Estimates from a network trained on simulations for real and hypothetical materials (not calculations):

[ML-r2SCAN+rVV10] ruthenium dioxide (101) (rutile structure)/bismuth(0001) interface (remark: this method failed a lab check): work of separation = 0.76 J/m2
[ML-hybrid DFT (HSE06)] tetragonal MnNdPO (P4/nmm, #129): electronic part of the relative permittivity (εel) = 8.1